fcc Co(110)/As<sub>2</sub>O<sub>5</sub>(101) interface | ML-r2SCAN+rVV10 with HSE06 band edges (remark: this method failed a lab check) | electron injection barrier: 0.40 eV
PdSi(111)/CsAu(110) interface | ML-r2SCAN+rVV10 with HSE06 band edges (remark: this method failed a lab check) | electron injection barrier: 0.09 eV
Fm-3m ThGe(100) on Fm-3m MgO(100) | ML-r2SCAN+rVV10 with HSE06 band edges (remark: this method failed a lab check) | electron injection barrier: 3.12 eV
YGa<sub>2</sub>(10-11)/K<sub>2</sub>Se<sub>3</sub>(110) interface, lattice match 3 | ML-r2SCAN+rVV10 with HSE06 band edges (remark: this method failed a lab check) | electron injection barrier: 0.66 eV
Pnma Ni2Si(001) on P-3m1 SnS2(0001) | ML-r2SCAN+rVV10 with HSE06 band edges (remark: this method failed a lab check) | electron injection barrier: 0.56 eV
Hf<sub>5</sub>Si<sub>3</sub>(10-10)/Zn<sub>2</sub>SnO<sub>4</sub>(001) [spinel (100)] interface | ML-r2SCAN+rVV10 with HSE06 band edges (remark: this method failed a lab check) | electron injection barrier: -0.18 eV
Pt(100)/AgTaF<sub>6</sub>(001) interface, lattice match 3 | ML-r2SCAN+rVV10 with HSE06 band edges (remark: this method failed a lab check) | electron injection barrier: 3.16 eV
Ti<sub>3</sub>O(0001)/KAuO<sub>2</sub>(011) interface | ML-r2SCAN+rVV10 with HSE06 band edges (remark: this method failed a lab check) | electron injection barrier: 1.11 eV
Bi(0001)/BiNbO<sub>4</sub>(010) interface | ML-r2SCAN+rVV10 with HSE06 band edges (remark: this method failed a lab check) | electron injection barrier: 1.83 eV
1T'-MoTe<sub>2</sub>(001)/RhF<sub>3</sub>(01-12) interface | ML-r2SCAN+rVV10 with HSE06 band edges (remark: this method failed a lab check) | electron injection barrier: 1.20 eV
WB<sub>2</sub>(10-12)/NiO(100) interface | ML-r2SCAN+rVV10 with HSE06 band edges (remark: this method failed a lab check) | electron injection barrier: 2.63 eV
Sn(110)/AlInN<sub>2</sub>(010) [wurtzite (10-10)] interface | ML-r2SCAN+rVV10 with HSE06 band edges (remark: this method failed a lab check) | electron injection barrier: 0.56 eV
P63/mmc Pr(0001) on P21/c Ba3P14(011) | ML-r2SCAN+rVV10 with HSE06 band edges (remark: this method failed a lab check; 4f levels left out) | electron injection barrier: 0.79 eV
I41md NbP(101) on R-3m BaSiF6(11-20) | ML-r2SCAN+rVV10 with HSE06 band edges (remark: this method failed a lab check) | electron injection barrier: 3.80 eV
Pm-3m Ti3AlC(110) on I4/mcm KN3(112) | ML-r2SCAN+rVV10 with HSE06 band edges (remark: this method failed a lab check) | electron injection barrier: 1.60 eV
Pmmn RuB2(001) on R-3m Ba3As2O8(01-12) | ML-r2SCAN+rVV10 with HSE06 band edges (remark: this method failed a lab check) | electron injection barrier: 1.75 eV
TaSi<sub>2</sub>(10-11)/ScF<sub>3</sub>(110) interface | ML-r2SCAN+rVV10 with HSE06 band edges (remark: this method failed a lab check) | electron injection barrier: 2.05 eV
Pm-3m AuZn(100) on F-43m TmNiSb(100), fit 3 | ML-r2SCAN+rVV10 with HSE06 band edges (remark: this method failed a lab check; 4f levels left out) | electron injection barrier: 0.20 eV
NbP(101)/La<sub>2</sub>O<sub>2</sub>Te(102) interface | ML-r2SCAN+rVV10 with HSE06 band edges (remark: this method failed a lab check) | electron injection barrier: 1.54 eV
I4/mmm TiH2(101) on Pmc21 AlGaN2(010) [wurtzite (10-10)] | ML-r2SCAN+rVV10 with HSE06 band edges (remark: this method failed a lab check) | electron injection barrier: 1.80 eV
TbZn(111)/V<sub>2</sub>O<sub>5</sub>(001) interface | ML-r2SCAN+rVV10 with HSE06 band edges (remark: this method failed a lab check; 4f levels left out) | electron injection barrier: 0.20 eV
Pbcn W2C(101) on P4mm PbTiO3(100) | ML-r2SCAN+rVV10 with HSE06 band edges (remark: this method failed a lab check) | electron injection barrier: 0.44 eV
Im-3m Fe(110) on P2/c GdNbO4(001) | ML-r2SCAN+rVV10 with HSE06 band edges (remark: this method failed a lab check; 4f levels left out) | electron injection barrier: 1.03 eV
NiAl(111)/GdAlO<sub>3</sub>(100) interface | ML-r2SCAN+rVV10 with HSE06 band edges (remark: this method failed a lab check; 4f levels left out) | electron injection barrier: 2.60 eV
VNi<sub>3</sub>(001)/ferroelectric orthorhombic ZrO<sub>2</sub>(100) interface | ML-r2SCAN+rVV10 with HSE06 band edges (remark: this method failed a lab check) | electron injection barrier: 1.31 eV
PtTe<sub>2</sub>(0001)/Ba<sub>2</sub>HfS<sub>4</sub>(001) interface | ML-r2SCAN+rVV10 with HSE06 band edges (remark: this method failed a lab check) | electron injection barrier: 0.56 eV
YZn(100)/SrCeN<sub>2</sub>(10-14) interface | ML-r2SCAN+rVV10 with HSE06 band edges (remark: this method failed a lab check) | electron injection barrier: 0.41 eV
TbMg(110)/GaTe(20-1) interface | ML-r2SCAN+rVV10 with HSE06 band edges (remark: this method failed a lab check; 4f levels left out) | electron injection barrier: 0.96 eV
TaN(10-10) [P-6m2]/BP(100) interface | ML-r2SCAN+rVV10 with HSE06 band edges (remark: this method failed a lab check) | electron injection barrier: 1.13 eV
TiSe<sub>2</sub>(0001)/hexagonal BN(0001) interface | ML-r2SCAN+rVV10 with HSE06 band edges (remark: this method failed a lab check) | electron injection barrier: 4.13 eV
SrTl(110)/TeO<sub>3</sub>(12-32) interface | ML-r2SCAN+rVV10 with HSE06 band edges (remark: this method failed a lab check) | electron injection barrier: -0.35 eV
NdSe(100)/orthorhombic BaTiO<sub>3</sub>(100) interface | ML-r2SCAN+rVV10 with HSE06 band edges (remark: this method failed a lab check; 4f levels left out) | electron injection barrier: 0.14 eV